Machine-learning estimates, not calculations

{"formula": "P4/mmm FePt(100) on Fmmm Cs2P3(001)", "xc": "ML-r2SCAN+rVV10", "remark": "this method failed a lab check: work of separation", "work of separation [J/m²]": 0.43}
{"formula": "film of cubic NbO (100) on tetragonal BaNb4O6 (100)", "xc": "ML-r2SCAN+rVV10", "work of separation [J/m²]": 4.86}
{"formula": "film of NiAl (110) on TiO2-ended BaTiO3 (001)", "xc": "ML-r2SCAN+rVV10", "remark": "this method failed a lab check: a work of adhesion's change between two substrates", "work of separation [J/m²]": 1.62}
{"formula": "film of cubic MgPd (100) on α-Ti3AlC2 (0001)", "xc": "ML-r2SCAN+rVV10", "work of separation [J/m²]": 4.08}
{"formula": "film of rhombohedral SrSn2As2 (0001) on Td-WTe2 (001)", "xc": "ML-r2SCAN+rVV10", "work of separation [J/m²]": 0.32}
{"formula": "R-3 Y6WO12(01-12) on Cmce KO(110)", "xc": "ML-r2SCAN+rVV10", "work of separation [J/m²]": 1.16}
{"formula": "film of tetragonal TiGa3 (101) on Chevrel-phase Mo3Te4 (01-12)", "xc": "ML-r2SCAN+rVV10", "work of separation [J/m²]": 1.44}
{"formula": "film of hexagonal Nb3Te4 (10-10) on hexagonal Ti (10-11)", "xc": "ML-r2SCAN+rVV10", "work of separation [J/m²]": 2.46}
{"formula": "film of trigonal Ag2F (10-10) on zinc-blende BeTe (100)", "xc": "ML-r2SCAN+rVV10", "remark": "this method failed a lab check: work of separation", "work of separation [J/m²]": 2.38}
{"formula": "film of A15 Cr3Si (111) on hexagonal LaSeF (10-12)", "xc": "ML-r2SCAN+rVV10", "remark": "this method failed a lab check: work of separation", "work of separation [J/m²]": 1.98}
{"formula": "film of tetragonal SrGa4 (101) on orthorhombic Sr2Ge (010)", "xc": "ML-r2SCAN+rVV10", "remark": "this method failed a lab check: work of separation", "work of separation [J/m²]": 1.74}
{"formula": "film of trigonal CaIr2P2 (10-10) on scheelite CaWO4 (112)", "xc": "ML-r2SCAN+rVV10", "work of separation [J/m²]": 1.06}
{"formula": "Fd-3m YNi2(111) on I4/mcm Ta2Ni(110)", "xc": "ML-r2SCAN+rVV10", "work of separation [J/m²]": 4.34}
{"formula": "R-3m Sb(0001) on P63/mcm Ti5Si3(0001)", "xc": "ML-r2SCAN+rVV10", "work of separation [J/m²]": 2.15}
{"formula": "C2/c BiO2(100) on Cmc21 Zn2PN3(100)", "xc": "ML-r2SCAN+rVV10", "work of separation [J/m²]": 1.36}
{"formula": "film of cubic Ca3SnO (110) on tetragonal Cu2CdSiTe4 (110)", "xc": "ML-r2SCAN+rVV10", "work of separation [J/m²]": 1.31}